Calculated results with some random noise added

| Crystal | Case | Method | Binding energy of the complex for Sc_Hf^-1 + v_O^+1 → (Sc_Hf–v_O)^0 (isolated defects minus complex) [eV] |
|---|---|---|---|
| baddeleyite-type HfO2 | nearest-neighbor Sc_Hf–v_O pair | approximate hybrid DFT (HSE06) | 0.57 |